compound  space group  system  method  remark  result
Lu1 Nb1 O4  C2/c  Th_i  an ML model of the study of a defect (r2SCAN, against HSE06's band edges)  further charges may be stable  defect's formation energy in mid-gap, under the growth that favours it 2.60 eV
Ga2 S2 Se1  I41md  Va_S  ML-r2SCAN+rVV10 with HSE06 band edges  further charges may be stable  transition level above valence band (0/-1) 2.29 eV